Neural-network predictions for possibly hypothetical materials.

When cubic S5 Si3 [P$\bar{4}$3m] is calculated with ML-r2SCAN+rVV10, the G-modulus is 12.5 GPa.
We ran ML-r2SCAN+rVV10 on the Cr (110)–single-layer ZrS$_{2}$ interface and found that its rigid work of separation is 2.90 J/m².
We ran an ML model of the study of adsorption in HSE06+D4 (starting from r2SCAN's structures) on the monoclinic As2 Pd8 Sb1(5 1 $\bar{1}$) surface [C2/m] and found that its HSE06+D4 adsorption energy of sulfur is -1.22 eV.
We ran ML-r2SCAN+U on orthorhombic Cu1 La1 O2 [Pna2$_{1}$] and found that its heat of formation is -2.46 eV per atom.
We ran ML-r2SCAN+rVV10 on GeSbSe3 [R-3] and found that its conduction-band effective mass is 0.166 mₑ.
When the V$_{\mathrm{Y}}$[0] defect in monoclinic Ag2 As4 K1 Si6 Y7 [Cm] (Y-rich) is calculated with ML-r²SCAN, the E$_{form}$ is 4.42 eV.
When monoclinic Np1 O6 Ra3 [C2/m] is calculated with ML-r²SCAN (remark: without LO-TO splitting), the ω$_{max}$(Γ) is 658 cm-1.
We ran ML-HSE06+SOC on Al0.375Ga0.625N/In0.125Al0.1875Ga0.6875N on GaN(0001) (remark: this method failed a lab check) and found that its valence band offset (Al$_{0.375}$Ga$_{0.625}$N relative to In$_{0.125}$Al$_{0.1875}$Ga$_{0.6875}$N) is -0.28 eV.
When a-BiGaSe (atomic ratio Bi:Ga:Se = 40:9:51) is calculated with ML-r2SCAN with HSE06's shift (remark: a learned potential made the glass; this method failed a lab check), the predicted optical band gap E$_{g}$ from the Tauc plot is 1.15 eV.
We ran ML-r²SCAN on a-Al–Si–Y–O–N (18.7 at.% Al, 12.5 at.% Si, 7.8 at.% Y, 53.7 at.% O and 7.3 at.% N) (remark: a learned potential made the glass) and found that its total dielectric constant (electronic + ionic) is 9.4.
We ran ML-r²SCAN on ScH$_{2}$/InAs (001) and found that its interface energy per unit area is 0.02 J/m².
We ran ML-r2SCAN with HSE06's shift on a-Si$_{28.3}$Ca$_{4.9}$B$_{2.1}$O$_{64.7}$ (remark: a learned potential made the glass; this method failed a lab check) and found that its predicted optical band gap E$_{g}$ from the Tauc plot is 7.07 eV.
We ran ML-r2SCAN+rVV10 with HSE06 band edges on Sn (100) in contact with LiCl (110) and found that its electron barrier height is 4.08 eV.
When Mg as a dilute alloying solute in cubic V [Pm$\bar{3}$n] is calculated with ML-r²SCAN, the heat of solution with respect to the pure elemental solute is 1.40 eV.
When Ru as a dilute alloying solute in hexagonal In [P6$_{3}$/mmc] is calculated with ML-r²SCAN, the heat of solution with respect to the pure elemental solute is 1.26 eV.
We ran ML-r²SCAN on orthorhombic Au1 La1 Pt1 Y1 [Amm2] and found that its G-modulus is 25.2 GPa.
We ran ML-r²SCAN on trigonal C1 Ga1 N1 Sc3 [P$\bar{3}$m1] and found that its G-modulus is 69 GPa.
We ran ML-r²SCAN on a-Ca$_{28.8}$Zr$_{14.2}$O$_{57.1}$ (remark: a learned potential made the glass) and found that its total dielectric constant (electronic + ionic) is 16.5.
When monoclinic Ag2 Be1 S4 Si1 [Pc] is calculated with ML-r2SCAN and r2SCAN+rVV10, the static k value is 8.2.
When Pd$_{3}$Tl on amorphous SiO$_{2}$ is calculated with ML-r²SCAN (remark: a learned potential made the glass; this method failed a lab check), the effective work function is 4.36 eV.
We ran ML-r²SCAN on MgIn/GaN (10$\bar{1}$0) and found that its interface energy per unit area is 0.61 J/m².
When monoclinic Mo1 O6 W1 [P2$_{1}$/m] is calculated with ML-r2SCAN+U, the predicted band gap E$_{g}$ is 2.02 eV.
When the Cu$_{\mathrm{Ga}}$ defect in tetragonal Cu1 Ga2 P1 Se2 [I$\bar{4}$m2] is calculated with ML-r2SCAN with HSE06 band edges (remark: further charges may be stable), the transition level ε(0/-1) measured from the VBM is 0.13 eV.
When the rhombohedral Ca1 Ni1 Si2(0001) surface [R$\bar{3}$m] is calculated with ML-r²SCAN, the meta-GGA (r2SCAN) adsorption energy for *S is -2.58 eV.
We ran ML-HSE06+SOC on Ga$_{0.1875}$Al$_{0.8125}$Sb/Al$_{0.625}$Ga$_{0.375}$As$_{0.375}$Sb$_{0.625}$ on GaSb(001) (remark: this method failed a lab check) and found that its valence band offset (Al$_{0.8125}$Ga$_{0.1875}$Sb relative to Al$_{0.625}$Ga$_{0.375}$As$_{0.375}$Sb$_{0.625}$) is 0.02 eV.
We ran ML-r2SCAN with HSE06's shift on a-GaGeSe (atomic ratio Ga:Ge:Se = 23:21:56) (remark: a learned potential made the glass; this method failed a lab check) and found that its predicted optical band gap E$_{g}$ from the Tauc plot is 1.36 eV.
When monoclinic B1 O9 S2 Tl1 [C2] is calculated with ML-r2SCAN+rVV10, the hole effective mass is 8.6 mₑ.
When the cubic Co9 In3 Pd1 Zr3(2 2 1) surface [Pm$\bar{3}$m] is calculated with ML-RPBE, the DFT (RPBE) adsorption energy for H* is -0.75 eV.
We ran ML-r2SCAN+U on monoclinic Nd4 O8 Sr1 [C2/m] and found that its hole effective mass is 3.4 mₑ.
When KLa(NO3)(PO4) [P-1] is calculated with ML-r2SCAN+U, the hole effective mass is 13.4 mₑ.
When the Se$_{\mathrm{S}}$ defect in orthorhombic As1 Au1 S1 [Pca2$_{1}$] (in the growth that favours it most) is calculated with ML-r2SCAN+rVV10 with HSE06 band edges (remark: further charges may be stable), the formation energy with the Fermi level at midgap is -0.01 eV.
We ran ML-r²SCAN on cubic Ga1 Ir1 [Pm$\bar{3}$m] and found that its plasma frequency ω$_{p}$ is 5.22 eV.